Surrogate-model predictions

Fd-3m NdPt2(100)/Fd-3m Co3O4(100) interface by ML-predicted r2SCAN+rVV10 (remark: this method failed a lab check: work of separation) => work of separation (WoS) 4.38 J/m2
P-6m2 NbN(10-10)/Im-3m Fe(110) interface by ML-predicted r2SCAN+rVV10 => work of separation (WoS) 3.4 J/m2